C4H10ClNO3 [P21] | ML-r2SCAN | optical dielectric constant calculated with r2SCAN 2.41
BaO8TeW2 [C2/m] | ML-r2SCAN | hole eff. mass 2.94 m_0
Zr [P63/mmc], dilute Mo solute | ML-r2SCAN | enthalpy of solution from the pure element 1.24 eV
Li2GeIrO6 [Pnn2] | ML-HSE06 | predicted VBM–CBM gap 1.65 eV
K2Be(SO4)2·2H2O [P21/c] | ML-r2SCAN | predicted VBM–CBM gap 6.36 eV
AlN(10-10) contacted by MoN | ML-r2SCAN with HSE06 band edges (remark: this method failed a lab check) | barrier height ΦBn 3.09 eV
Zn3MoN4 [Pmn21], Zn migration by the interstitial mechanism, charge: 2, path: the easiest | ML-r2SCAN on a learned potential's paths | migration energy 0.29 eV
Al0.5In0.5P–Ge heterointerface, (001) orientation, at the in-plane lattice constant of Ge | ML-HSE06 + spin-orbit coupling (remark: this method failed a lab check) | VBM of In0.5Al0.5P relative to Ge -1.30 eV
CuS2TeY2 [P-3m1] | ML-r2SCAN | room-temperature resistivity 64 uOhm cm
CO6Pd3 [R3] | ML-r2SCAN+U | heat of formation -0.69 eV/atom
Ni2OCl2 [Fddd] | ML-r2SCAN and HSE06 | static εr 6.7
Se5Zr [Cmcm] | ML-r2SCAN+rVV10 (remark: without LO-TO splitting) | highest Γ-point phonon frequency 311 1/cm
AsCs3O8Rb3Sb [Pnma] | ML-r2SCAN | predicted VBM–CBM gap 3.24 eV
amorphous Si0.9Ba0.1O1.9 on 4H-SiC | ML-r2SCAN with hybrid band edges (remark: a learned potential made the glass; this method failed a lab check) | CBM of Si0.9Ba0.1O1.9 relative to 4H-SiC 2.67 eV
Al0.375In0.625P–GaP0.4375As0.5625 heterointerface, (001) orientation, at the in-plane lattice constant of In0.6875Al0.3125P | ML-HSE06 + spin-orbit coupling (remark: this method failed a lab check) | VBM of In0.625Al0.375P relative to GaAs0.5625P0.4375 -0.61 eV
interface between Cu(001) and TiO2(100) (rutile structure) | ML-r2SCAN+rVV10 with HSE06 band edges | barrier height ΦBn 0.28 eV